Source of all values: a machine-learned model estimating the named method's output, not calculations or measurements. Some random noise has been added.

Applied to the Co (0001)/MoSi2 (001) (molybdenum disilicide structure) boundary decorated with 1.3e15 F atoms per square centimetre (remark: this method has passed no lab check, and failed one on pairs that react), surrogate r2SCAN+rVV10 gives the separation energy per unit area (after relaxation, impurity kept on the side that minimizes the energy) as 0.4 J/m².
Question: For interstitial B held at a vacancy with one P on neighbouring lattice sites in diamond-cubic Ge (Fd-3m), what is the trapping energy (energy released when the neutral cluster binds one more neutral interstitial) in surrogate HSE? Answer: 5.4 eV.
Checked the surrogate HSE complex binding energy for neutral defects (isolated defects minus complex) for H on Sb's site next to interstitial Au in zinc-blende GaSb (F-43m) and got 2.7 eV.
Note on a vacancy whose nearest neighbours include three Ga and one Te in germanium (remark: all defects neutral): total vacancy-dopant binding energy with surrogate HSE is about 4.08 eV.
Surrogate r²SCAN predicts the interfacial segregation energy (energy at the preferred interface site, taking the semiconductor interior as zero) for the Ni interstitial at the interface of Hf5Ge3 on Si (100) (remark: an idealized interface) to be about -2.2 eV.
With exchange and correlation described by surrogate r²SCAN, the interfacial segregation energy for one Na atom in an interstitial position at the plane of contact between Ca2N and Si (111) (remark: an idealized interface) is -0.9 eV.
The surrogate r²SCAN functional places the energy of segregation (dopant at the optimal interface site minus dopant in the semiconductor) for the a-B0.9Hf0.1O1.55/Si (100) interface with one Zn atom in an interstitial position (remark: an idealized interface; a learned potential made the glass) at -0.77 eV.
The surrogate r²SCAN number for the segregation energy (final minus initial energy as the dopant leaves the semiconductor interior for the best interface site) of an interstitial Cr atom at the plane of contact between Ca5Ge3 and SiGe (100) (remark: an idealized interface) is -0.6 eV.
